Surrogate-model predictions

Within ML-estimated r2SCAN, the interstitial P atom, q = +5 in AlN [P63mc] (wurtzite) is found to have a migration energy of 3.13 eV.
Mo migration by the vacancy mechanism in ZnS [F-43m] (zinc-blende, on Zn's site, paired with a vacancy of Zn, charge +2) was studied in surrogate r2SCAN, where its migration enthalpy equals 1.88 eV.
The Ge_N–V_N complex in WC-type TaN was studied in surrogate r2SCAN, where its migration enthalpy equals 5.09 eV.
Within estimated r2SCAN, the Co interstitial with charge +2 in HfSiO4 [I41/amd] (zircon-type) is found to have a rate-limiting migration barrier of 0.51 eV.
Within ML-predicted r2SCAN, Sr_In with a neighbouring V_In in charge state -4 in bixbyite In2O3 is found to have a migration enthalpy of 2.28 eV.
The +1 state of substitutional F on the Si sublattice diffusing with a Si vacancy in SiC [P63mc] (4H) was studied in ML-estimated HSE06, where its diffusion barrier equals 6.85 eV.
Pt(i) [+4] in zircon, ZrSiO4 was studied in ML-estimated r2SCAN, where its migration enthalpy equals 1.5 eV.
Interstitial La diffusion in CaF2 [Fm-3m] (fluorite-type, charge +3) was studied in ML-HSE06, where its long-range migration barrier equals 2.71 eV.